A fitted model's guesses for possibly hypothetical materials.

tetragonal Ti<sub>4</sub>TaCu<sub>5</sub> [No. 123] was studied in ML-r²SCAN, where its plasma frequency equals 3.82 eV. Within ML-r2SCAN+rVV10, orthorhombic NaAs<sub>2</sub>Ge [No. 62] is found to have a shear modulus of 15.2 GPa.